Values estimated by a neural network for materials that may not exist

SnO (tin monoxide) (P212121), (210) slab by ML-r2SCAN meta-GGA → E_vac − E_VBM 4.97 eV
CaGa2SiN4 (Pc), (010) slab by ML-r2SCAN meta-GGA → E_vac − E_VBM 4.26 eV
LiMgSi3As5 (Pna21), (100) slab by ML-r2SCAN meta-GGA → E_vac − E_VBM 5.00 eV
GaIn4Sb5 (I-4), (120) slab by ML-r2SCAN+rVV10 → E_vac − E_VBM 4.70 eV
Ba4RhTaO8 (Cmmm), (010) slab by ML-r2SCAN meta-GGA → E_vac − E_VBM 2.06 eV
BaZnOTe (P63mc), (10-10) slab by ML-r2SCAN meta-GGA → E_vac − E_VBM 4.67 eV
La3AuSnS7 (P63), (10-12) surface by ML-r2SCAN meta-GGA → E_vac − E_VBM 4.94 eV
AlAs (F-43m), (110) surface by ML-r2SCAN+rVV10 → E_vac − E_VBM 5.63 eV
Be2B2O5 (Imm2), (015) surface by ML-r2SCAN meta-GGA → E_vac − E_VBM 7.13 eV
K2Sc3InSe6 (C2/m), (001) slab by ML-r2SCAN+rVV10 → E_vac − E_VBM 2.33 eV
NaSc(CO3)2 (P63/m), (0001) slab by ML-r2SCAN meta-GGA → E_vac − E_VBM 5.70 eV
SrMn2GeO4 (I-42d), (110) slab by ML-r2SCAN meta-GGA → E_vac − E_VBM 3.91 eV